Predictions of a model fitted to DFT for known or invented materials (not calculations):

Mg₂Pd₃Ag (space group Cmmm) was studied in ML-DFT-r2SCAN, where its lowest plasma frequency ω_p equals 5.58 eV.